A fitted model's guesses for known or invented materials

Formula, Space group, Case, Functional, Remark, Result
Al0.1875Ga0.8125Sb/Al0.8125Ga0.1875Sb on GaSb(001), -, -, ML-HSE06+SOC, this method failed a lab check, electron barrier from Al0.1875Ga0.8125Sb into Al0.8125Ga0.1875Sb 0.30 eV
Ta2AlC(0001)/CaMg2Bi2(0001), -, -, ML-r2SCAN+rVV10, this method failed a lab check, work per unit area to separate the interface into two free surfaces 2.04 J m⁻²
InSnGeSb4Au, P63/mmc, (20-23) surface, ML-DFT-r2SCAN, -, E_surf 0.44 J m⁻²
Sc4AuOs, P21/m, -, ML-DFT-r2SCAN, -, ħω_p 1.99 eV
NbRuTe4 (2L), -, -, ML-r2SCAN+rVV10, this method failed a lab check, energy per unit area required to separate the layers 0.372 J m⁻²
monoclinic Y10Si3S7, C2/m, -, ML-DFT-HSE06, -, predicted band gap Eg 0.00 eV
P63/mmc Be(0001) on P-4m2 InGaP2(112) [zincblende (110)], -, -, ML-r2SCAN+rVV10 with HSE06 band edges, this method failed a lab check, electron injection barrier 0.52 eV
SrZr on amorphous HfO2, -, -, ML-DFT-r2SCAN, a learned potential made the glass; this method failed a lab check, gate electrode EWF 3.25 eV
Ba2Al7Sn, P-4m2, (101) surface, ML-DFT-r2SCAN, -, E_surf 0.80 J m⁻²
"interface of SiGe (53.125% Ge) with SiGe (37.5% Ge), pseudomorphic on Si(001)", -, -, ML-HSE06+SOC, this method failed a lab check, electron barrier from Si0.46875Ge0.53125 into Si0.625Ge0.375 -0.06 eV
monoclinic KRbCd6AgP13, P21, -, ML-r2SCAN+rVV10, -, static dielectric constant κ 12.8
triclinic ScHfV2O6, P1, -, ML-r2SCAN+U, -, average electron effective mass 12.0 m0
1L-MoSSe (Se side down)/RhTe2 interface, -, -, ML-r2SCAN+rVV10, -, work of adhesion W_adh for rigid separation 0.32 J m⁻²
rhombohedral BiSc3Te6(01-18) surface, R3m, -, ML-r2SCAN+rVV10, -, IP 5.17 eV
Ca3WO6, R-3, Ta on W's site, ML-DD-RSH-CAM, further charges may be stable, transition level ε(-/0) measured from the VBM 2.40 eV
wurtz-kesterite Ag2CdSnS4, -, -, ML-DFT-r2SCAN, -, bulk modulus K 56 GPa
non-crystalline Co55Mo25Fe11W9 (at.%), -, -, ML-DFT-r2SCAN, a learned potential made the glass, mass density 10.47 g/cc
rhombohedral CuGeAsCa, R3m, -, ML-PBEsol+SOC, -, electron-phonon resistivity at 300 K 51 μΩ cm
trigonal ZrNi2P2(01-11) surface, P-3m1, -, ML-r2SCAN+rVV10, -, work function φ 4.42 eV
non-crystalline Co70As30 (at.%), -, -, ML-DFT-r2SCAN, a learned potential made the glass; the modulus is about 15% above a fully relaxed glass's, Young's modulus (Y) 116 GPa
tetragonal Al2WO6, P42/mnm, "Al_W–W_Al double antisite, charge: 0", ML-DFT-r2SCAN, -, energy cost of swapping two nearby atoms 1.60 eV
Sc2In2GeS8, Cmc21, -, ML-DFT-r2SCAN, -, static dielectric constant κ 12.2
orthorhombic AlTeAt, Pnma, magnesium dopant on an aluminum site, "an ML model of the study of a defect (r2SCAN+rVV10, against HSE06's band edges, with one trapped carrier's self-interaction removed)", further charges may be stable, defect formation enthalpy at mid-gap EF under the growth conditions most favourable to the defect 0.47 eV
crystalline Ni3Sr on a-ZrO2, -, -, ML-DFT-r2SCAN, a learned potential made the glass, work of adhesion Wad for rigid separation 2.74 J m⁻²